1. orthorhombic NbSbO4 (Pnna), temperature: 300: ML-r2SCAN meta-GGA mean lattice thermal conductivity with one isotope of each element at 300 K by the Boltzmann equation in r2SCAN 2.17 W/(m K)
2. orthorhombic MgZr2O5 (Cmcm), at T = 300 K: ML-r2SCAN meta-GGA isotopically pure lattice thermal conductivity 9.1 W/(m K)
3. rhombohedral Sr5Ca3Mg2Ge5 (R-3): ML-r2SCAN meta-GGA mean lattice thermal conductivity with one isotope of each element at 300 K by the Boltzmann equation in r2SCAN 1.35 W/(m K)
4. AgHf2(PO4)3 (R-3c): ML-r2SCAN meta-GGA mean lattice thermal conductivity with one isotope of each element at 300 K by the Boltzmann equation in r2SCAN 1.14 W/(m K)
5. rhombohedral Fr28HgZn7P14 (R-3), temperature: 300: ML-r2SCAN meta-GGA mean lattice thermal conductivity with one isotope of each element at 300 K by the Boltzmann equation in r2SCAN 0.267 W/(m K)
6. rhombohedral CsGaTe2 (R-3c): ML-r2SCAN+rVV10 mean lattice thermal conductivity with one isotope of each element at 300 K by the Boltzmann equation in r2SCAN 0.39 W/(m K)
7. alpha-UO2(OH)2, at T = 300 K: ML-r2SCAN+rVV10 isotopically pure lattice thermal conductivity 7.6 W/(m K)
8. rhombohedral Bi4Te3S3 (R-3m), at T = 300 K: ML-r2SCAN+rVV10 isotopically pure lattice thermal conductivity 1.80 W/(m K)
9. ZnFeF4 (P21), at 300 K: ML-r2SCAN+U isotopically pure lattice thermal conductivity 4.0 W/(m K)
10. Ba2Y3Si2O8F5 (Pba2), at 300 K: ML-r2SCAN meta-GGA isotopically pure lattice thermal conductivity 1.41 W/(m K)
11. NdAgP4O12 (P21/c), at 300 K: ML-r2SCAN meta-GGA isotopically pure lattice thermal conductivity 1.16 W/(m K)
12. tetragonal K9Li15P8 (P4/mbm), temperature: 300: ML-r2SCAN meta-GGA mean lattice thermal conductivity with one isotope of each element at 300 K by the Boltzmann equation in r2SCAN 1.23 W/(m K)
13. orthorhombic CuInO(PO4) (Pnma), at T = 300 K: ML-r2SCAN meta-GGA isotopically pure lattice thermal conductivity 3.8 W/(m K)
14. monoclinic KGdCuO3 (C2/m), at T = 300 K: ML-r2SCAN meta-GGA isotopically pure lattice thermal conductivity 4.9 W/(m K)
15. rhombohedral LuAlSeS2 (R3m): ML-r2SCAN+rVV10 mean lattice thermal conductivity with one isotope of each element at 300 K by the Boltzmann equation in r2SCAN 11.4 W/(m K)
16. orthorhombic NaCuSe2 (Iba2), at T = 300 K: ML-r2SCAN meta-GGA isotopically pure lattice thermal conductivity 1.42 W/(m K)
17. trigonal AgNiRhF6 (P-31c), at T = 300 K: ML-r2SCAN meta-GGA isotopically pure lattice thermal conductivity 2.20 W/(m K)
18. Li4ScSbO6 (C2), at 300 K: ML-r2SCAN meta-GGA isotopically pure lattice thermal conductivity 3.3 W/(m K)
19. monoclinic Ba3Ca6Cd8Se17 (P21/c): ML-r2SCAN+rVV10 mean lattice thermal conductivity with one isotope of each element at 300 K by the Boltzmann equation in r2SCAN 0.81 W/(m K)
20. monoclinic CaMgB9Se5 (P21/c): ML-r2SCAN+rVV10 mean lattice thermal conductivity with one isotope of each element at 300 K by the Boltzmann equation in r2SCAN 4.7 W/(m K)
21. cubic SiTe2 (I213), temperature: 300: ML-r2SCAN+rVV10 mean lattice thermal conductivity with one isotope of each element at 300 K by the Boltzmann equation in r2SCAN 0.51 W/(m K)
22. orthorhombic Cu4O(AsO4)2, at T = 300 K: ML-r2SCAN meta-GGA isotopically pure lattice thermal conductivity 1.90 W/(m K)
23. RaZnSe2 (Cmcm), at 300 K: ML-r2SCAN meta-GGA isotopically pure lattice thermal conductivity 1.22 W/(m K)
24. tetragonal RbGdP4 (P4/nbm), at T = 300 K: ML-r2SCAN+rVV10 isotopically pure lattice thermal conductivity 3.3 W/(m K)
25. triclinic K4Na2Pd(HIO6)2·8H2O (P-1), temperature: 300: ML-r2SCAN meta-GGA mean lattice thermal conductivity with one isotope of each element at 300 K by the Boltzmann equation in r2SCAN 1.09 W/(m K)
26. Ba23SnMo8O48 (P-1): ML-r2SCAN meta-GGA mean lattice thermal conductivity with one isotope of each element at 300 K by the Boltzmann equation in r2SCAN 1.01 W/(m K)
27. rhombohedral RhF3 (R-3c), at T = 300 K: ML-r2SCAN meta-GGA isotopically pure lattice thermal conductivity 27.8 W/(m K)
28. monoclinic Hg2In10Sn3Te19 (C2), temperature: 300: ML-r2SCAN+rVV10 mean lattice thermal conductivity with one isotope of each element at 300 K by the Boltzmann equation in r2SCAN 0.43 W/(m K)
29. triclinic FeCu2Si3Ag6S12 (P-1), at T = 300 K: ML-r2SCAN meta-GGA isotopically pure lattice thermal conductivity 0.50 W/(m K)
30. triclinic FeSc8V7O32 (P1), at T = 300 K: ML-r2SCAN meta-GGA isotopically pure lattice thermal conductivity 2.82 W/(m K)
31. monoclinic MgAl2SiO6 (C2/c), temperature: 300: ML-r2SCAN+D4 mean lattice thermal conductivity with one isotope of each element at 300 K by the Boltzmann equation in r2SCAN 8.2 W/(m K)
32. triclinic RbNbO3, at T = 300 K: ML-r2SCAN meta-GGA isotopically pure lattice thermal conductivity 1.12 W/(m K)